Surrogate-model predictions

ML-HSE06 run on diamond-cubic Ge, Te_Ge-K_i complex (remark: shallow levels aren't counted) finished: energy of the +3/+1 transition below the conduction band bottom = 0.28 eV
ML-predicted HSE06 run on CuAu-I ordered InGaAs2 [P-4m2], nearest-neighbor pair of Sb at an In site and Cd in place of one Ga atom, an ordered alloy finished: complex binding energy with E_F at mid-gap = 0.52 eV
ML-estimated HSE06 run on h-BN [P63/mmc], extra H atom between lattice sites with substitutional Zn on the B site as its nearest neighbour (remark: shallow levels aren't counted) finished: +1/0 transition level relative to the CBM (downward) = 5.27 eV
ML-HSE06 run on beta-Si3N4, Mg on Si's site next to Ta on Si's site finished: binding energy for Mg_Si(-2) + Ta_Si(0) → Mg_Si–Ta_Si(-2) = 0.27 eV
estimated HSE06 run on rhombohedral LaAlO3, Zn on the La site next to the La vacancy finished: fixed-charge binding energy (q = +1) = 1.05 eV
ML-predicted HSE06 run on alpha-GaN, B_Ga-K_i complex finished: binding energy evaluated at mid-gap = 0.34 eV
surrogate HSE06 run on Hf0.5Zr0.5O2 in hafnia's polar orthorhombic form, with Hf and Zr in alternate (001) planes, nearest-neighbour configuration of Sc substituting for Hf and one W atom in place of a host Hf atom finished: stabilization energy of the pair in Sc_Hf(-1) + W_Hf(+2) → Sc_Hf–W_Hf(+1) = 0.44 eV
estimated HSE06 run on monoclinic ZrO2, S_O substitutional defect in the first coordination shell of Ti on the Zr sublattice finished: binding energy in the neutral charge state = 0.64 eV
ML-predicted HSE06 run on wurtzite AlN [P63mc], Ba_Al-C_N pair (remark: shallow levels aren't counted) finished: ε(0/-1) referenced to the valence band edge = 1.99 eV
ML-predicted HSE06 run on diamond (C), nearest-neighbor pair of O on the C site and Ni at a C site (remark: shallow levels aren't counted) finished: ε(+2/+1) − E_V = 0.11 eV
estimated HSE06 run on zinc-blende GaAs, nearest-neighbour pair of one F atom in an interstitial position and Se on the As sublattice finished: binding energy (positive if they attract) (between neutral defects) = 1.7 eV
ML-HSE06 run on beta-Ga2O3 [C2/m], hydrogen interstitial beside molybdenum replacing a gallium atom finished: complex binding energy with E_F at mid-gap = -0.32 eV
surrogate HSE06 run on diamond cubic Si [Fd-3m], C_i-Cl_i complex finished: binding energy (positive if they attract) (Fermi level at the conduction band's bottom) = 2.23 eV
surrogate HSE06 run on wurtzite BeO, complex of rhenium substituting for beryllium and an extra, interstitial cobalt atom finished: binding energy with the Fermi level at the valence band's top = -4.07 eV
surrogate HSE06 run on alpha-Al2O3, complex of Fe at an Al site and an Y_Al substitution (remark: shallow levels aren't counted) finished: position of the +1/0 level above the VBM = 1.27 eV
ML-predicted HSE06 run on ferroelectric orthorhombic HfO2, Ca on Hf's site next to W on Hf's site finished: binding energy (positive if they attract) (Ca_Hf(-2) + W_Hf(+2) → Ca_Hf–W_Hf(0)) = 0.98 eV